Rough figures, taken from calculations and perturbed at random.

Using approximate HSE06 (VASP, unrelaxed, k points: 2), we find that the electron barrier height shift for the As-doped a-Ti$_{0.50}$Si$_{0.50}$/Si contact (sample 14, dopant on Si site 4 in plane 4, with 4 Si neighbors) is about -0.51 eV.
In this work, the work of interfacial separation for P6/mmm TaB2(10-12) on I-42d CuAlS2(110) (remark: this method failed a lab check: work of separation) at the approximate r2SCAN+rVV10 level is about 1.91 J/m^2.
Modelling S_Ge or S_Si at the Si$_{0.75}$Ge$_{0.25}$/Si(001) interface (0.84×10¹⁴ atoms/cm²) (remark: the alloy is an ordered stand-in) with approximate DFT-r2SCAN, one finds that the segregation energy E$_{seg}$ from the Si$_{0.75}$Ge$_{0.25}$ interior is about 0.12 eV.
The metastable E(0/−1) - E$_{VBM}$ for Ge on Y's site next to Ge on Y's site in cubic Y2O3 (Ia-3), according to approximate DFT-HSE06, is 4.72 eV.
With exchange and correlation described by approximate DFT-HSE06, the segregation energy from bulk Si for Sb in place of Ge or Si at the interface of Si0.75Ge0.25 on Si(110) (1.19×10¹⁴ per cm²) (remark: the alloy is an ordered stand-in) is about -0.02 eV.
Q: What is the approximate DFT-HSE06 E$_{CBM}$ - E(+2/+1) for an oxygen divacancy in bromellite (BeO)? A: 5.1 eV.
We report the approximate DFT-r2SCAN segregation energy E$_{seg}$ from the GaN interior for an interstitial copper atom at the interface of Al$_{0.25}$Ga$_{0.75}$N grown on (0001)-oriented GaN (0.95×10¹⁴ atoms/cm²) as about -0.1 eV.
Property: electron barrier height shift; system: the P-doped a-Ti$_{0.62}$(Si,Ge)0.38/Si$_{0.5}$Ge$_{0.5}$ interface (sample 1, dopant on Si site 3 in layer 1, coordination 2 Ti + 1 Ge + 2 Si); approximate HSE06 + SOC value: about -0.26 eV.
In the case of K(110) on top of scheelite-structured LiYF$_{4}$(101) (remark: this method failed a lab check: a work of adhesion's change between two substrates), the work of separation (WoS) from approximate r2SCAN+rVV10 is 0.49 J/m^2.
The 3D migration energy barrier E$_{m}$ obtained with approximate DFT-HSE06 for Ga migration by the interstitial mechanism in CaF2 (Fm-3m, fluorite-type, charge +3) (remark: r2SCAN's barrier changed by -0.60 eV from the smaller supercell to the larger, so it may not be converged in the cell's size) is 1.48 eV.
